Machine-learning estimates (not calculations).

ZnHgBaF$_{6}$ [No. 149] by ML-r²SCAN -> vibrational Helmholtz energy A$_{vib}$ at 50 K 36.1 meV atom⁻¹